Machine-learning estimates, not calculations

Calculations on a Pm-3m FeCo(110)/I4/mmm lanthanum oxytelluride (101) junction with ML-r²SCAN+rVV10 (remark: this method failed a lab check: work of separation) yield a work of separation W_sep of 0.97 J m-2. With ML-r²SCAN+rVV10, we obtain for a P6_3/mcm pentatitanium trisilicide (10-11)/P4/mmm iron platinum (100) junction a work of separation W_sep of 4.69 J m-2.